Within ML-r²SCAN+rVV10, Cs2LiNbSe4 in P1, No. 1 (evaluated at temperature T = 300 K) is found to have a phonon thermal conductivity of the isotopically pure crystal of 0.4 W/mK.

Within ML-DFT-r2SCAN, Hf3V4As8Rh8 in I-4 (at 300 K) is found to have a phonon thermal conductivity of the isotopically pure crystal of 8 W/mK.

MgHg2Te3 in Imm2, No. 44 was studied in ML-r²SCAN+rVV10, where its directionally averaged lattice thermal conductivity κl at room temperature for a monoisotopic composition (Peierls–Boltzmann equation, r2SCAN) equals 0.7 W/mK.

Within ML-DFT-r2SCAN, Ga2S3 in R-3c, No. 167 (evaluated at temperature T = 300 K) is found to have a phonon thermal conductivity of the isotopically pure crystal of 3.0 W/mK.

Na3SbS3 in P213 (at 300 K) was studied in ML-r²SCAN+rVV10, where its phonon thermal conductivity of the isotopically pure crystal equals 0.7 W/mK.

Within ML-r²SCAN+rVV10, Al9Si17As13 in I23, No. 197 (evaluated at temperature T = 300 K) is found to have a phonon thermal conductivity of the isotopically pure crystal of 22 W/mK.

Fr3HI2 in P-3m1 (at 300 K) was studied in ML-r²SCAN+rVV10, where its phonon thermal conductivity of the isotopically pure crystal equals 0.5 W/mK.

delta-AlO(OH) in Pmn21, No. 31 (evaluated at temperature T = 300 K) was studied in ML-r²SCAN+U, where its phonon thermal conductivity of the isotopically pure crystal equals 31 W/mK.